According to ML-DFT-r2SCAN, MnRu5 (space group Cmmm) has an elastic constant (C11) of 468 GPa.